Machine-learning estimates for known or invented materials.

crystal & symmetry & functional & high-frequency relative permittivity \\
\hline
Ba₄LaIr₃O₁₂ & No. 12 & ML-r2SCANh & 6.43 \\